IrPdSi₂ [P2₁, monoclinic]; ML-DFT (r2SCAN); largest atomic moment: 0.19 μB
Ta4Pt5Si [C2/m]; ML-DFT (r2SCAN); net moment: 0.00 μB/atom